Approximate values: calculated results with some random noise added.

Density functional theory with approximate r²SCAN puts the transition level above valence band (0/-2) for the Al(Hf)-Y(Hf) complex in monoclinic HZO (Pc, monoclinic, long-range-ordered alloy) (remark: the host may rearrange around Al_Hf–Y_Hf(0)) at 0.4 eV.
In the case of WSeS/MoTe2 bilayer, the electron barrier from the lower sheet into the upper from approximate r2SCAN+rVV10 with HSE06 band edges is -0.5 eV.
The approximate HSE06 number for the binding energy (positive if they attract) (between neutral defects) of the Al(Ga)-F(O) complex in monoclinic gallia is about 0.00 eV.
The predicted binding energy (positive if they attract) (Fermi level at the conduction band's bottom) for the C(As)-Si(Al) complex in zinc-blende aluminum arsenide, using approximate HSE06, is 0.24 eV.
We consider the V(Be)-V(Be) complex in bromellite (beryllia) (remark: v_Be–v_Be(-3) may not be converged; v_Be–v_Be can rearrange into a lower defect), for which the approximate PBE0 transition level above valence band (-2/-3) is about 3.40 eV.
The approximate r2SCAN (VASP, on a learned potential's structure, cutoff ev: 450, mesh ang: 32) data give the segregation energy per defect for a Σ11(113) grain boundary in Cu with O for its tight atom, in a 2-fold cell as about -0.26 eV.
When the In0.5Al0.5P/In0.5Ga0.5P(001) heterojunction with an interfacial Se_P defect (1.55×10¹⁴ atoms/cm²) is treated with approximate r²SCAN, the segregation energy (from the interior of In0.5Al0.5P) is about -0.03 eV.
Approximate r²SCAN segregation energy (from the interior of In0.5Ga0.5P) for H as an interstitial at the interface of In0.5Al0.5P on In0.5Ga0.5P(001) (1.55×10¹⁴ per cm²): 0.02 eV.
Here the hole barrier for an amorphous Ca0.9Ti0.1O1.1 gate dielectric on 4H-SiC (remark: a learned potential made the glass) is given by approximate r2SCAN with hybrid band edges as 2.2 eV.
Note that the approximate r2SCAN+rVV10 with HSE06 band edges conduction offset (film less substrate) for a K2HgO2(001)/Si(100) junction is about 1.94 eV.
